Machine-learning estimates, not calculations

1. Pm-3m PrMg(110) on R-3m Bi(01-12): ML-predicted r²SCAN+rVV10 work of separation W_sep 1.56 J m-2
2. P63/m Ba4Ta2O9(0001) on P63/mmc K3Sb(0001): ML-predicted r²SCAN+rVV10 work of separation W_sep 0.8 J m-2
3. P-62m TaN(11-20)/R-3 Y6WO12(11-20): ML-predicted r²SCAN+rVV10 (remark: this method failed a lab check: work of separation) work of separation W_sep 1.26 J m-2
4. P63/mmc Ti2InN(0001)/Cmcm FeAl6(001): ML-predicted r²SCAN+rVV10 work of separation W_sep 3.75 J m-2
5. P63/mmc MoS2(0001) on Cmcm Ca3VN3(100): ML-predicted r²SCAN+rVV10 work of separation W_sep 0.77 J m-2
6. Pmmn Cu3Al(100)/P3121 GeO2(10-11): ML-predicted r²SCAN+rVV10 (remark: this method failed a lab check: work of separation) work of separation W_sep 1.92 J m-2
7. Cmcm NbB(111)/I41/amd Sn(110): ML-predicted r²SCAN+rVV10 work of separation W_sep 2.4 J m-2
8. Mg(0001) on top of Ta3N5(110): ML-predicted r²SCAN+rVV10 (remark: this method failed its lab check) work of separation W_sep 1.14 J m-2
9. Fddd Sc2S3(001)/Fd-3m Si(100): ML-predicted r²SCAN+rVV10 work of separation W_sep 0.89 J m-2
10. Fddd TiSi2(001) on Im-3m Nb(110): ML-predicted r²SCAN+rVV10 work of separation W_sep 4.4 J m-2
11. Im-3m Nb(110) on I4/mmm Ba4As2O(110): ML-predicted r²SCAN+rVV10 (remark: this method failed a lab check: work of separation) work of separation W_sep 1.05 J m-2
12. R-3c Zr3O(10-11)/Pnma HfSi(001): ML-predicted r²SCAN+rVV10 work of separation W_sep 2.96 J m-2
13. R-3m Y2C(0001)/P6/mmm YGa2(11-20): ML-predicted r²SCAN+rVV10 work of separation W_sep 2.32 J m-2
14. I41md TaP(001) on Pm-3m LaSn3(100): ML-predicted r²SCAN+rVV10 work of separation W_sep 3.49 J m-2
15. R-3m Ca2PI(0001)/P63/mmc BN(0001): ML-predicted r²SCAN+rVV10 work of separation W_sep 0.18 J m-2
16. Im-3m W(111) on R-3m NaInS2(10-14): ML-predicted r²SCAN+rVV10 (remark: this method failed a lab check: work of separation) work of separation W_sep 2.17 J m-2
17. Pm-3m ZrIr3(110) on P4/mmm CuAu(101): ML-predicted r²SCAN+rVV10 work of separation W_sep 3.46 J m-2
18. I4/mmm TiH2(112)/P213 CoSi(100): ML-predicted r²SCAN+rVV10 work of separation W_sep 2.59 J m-2
19. P63/mmc V2AlC(0001)/I4/mmm Tb2O2Te(103): ML-predicted r²SCAN+rVV10 (remark: this method failed a lab check: work of separation) work of separation W_sep 2.3 J m-2
20. Fm-3m Ni(100) on P63/mcm Ti5Si3(10-10): ML-predicted r²SCAN+rVV10 work of separation W_sep 5.4 J m-2
21. Fm-3m DyH2(111)/Pm-3m TbMg(100): ML-predicted r²SCAN+rVV10 work of separation W_sep 1.54 J m-2
22. Fm-3m Rb2SnCl6(110) on Fm-3m Cs2PtCl6(110): ML-predicted r²SCAN+rVV10 work of separation W_sep 0.38 J m-2
23. P63/mmc BN(0001)/P-3m1 BaMg2P2(10-11): ML-predicted r²SCAN+rVV10 work of separation W_sep 0.34 J m-2
24. Fm-3m Pd(100)/Pnma IrSi(011): ML-predicted r²SCAN+rVV10 work of separation W_sep 3.72 J m-2
25. Pnma YF3(111)/Fm-3m Li2Te(110): ML-predicted r²SCAN+rVV10 work of separation W_sep 1.01 J m-2
26. Pm-3m YPt3(100)/I4/mmm In(110): ML-predicted r²SCAN+rVV10 work of separation W_sep 3.41 J m-2
27. P-6m2 NbN(10-12)/P-62m TaN(11-20): ML-predicted r²SCAN+rVV10 work of separation W_sep 3.96 J m-2
28. Fm-3m TaC(100)/Pnma LaYO3(001): ML-predicted r²SCAN+rVV10 (remark: this method failed a lab check: work of separation) work of separation W_sep 1.52 J m-2
29. Pm-3m LuMg(100)/Im-3m Li(110): ML-predicted r²SCAN+rVV10 work of separation W_sep 1.43 J m-2
30. P63/mmc Ru(10-11)/I4/mcm V5Si3(110): ML-predicted r²SCAN+rVV10 work of separation W_sep 5.74 J m-2
31. C2/m TaSb2(001)/I4/mcm Nb5Si3(110): ML-predicted r²SCAN+rVV10 work of separation W_sep 3.67 J m-2
32. Cmcm Pd3Te2(110)/Pmmn Cu3Al(001): ML-predicted r²SCAN+rVV10 work of separation W_sep 2.36 J m-2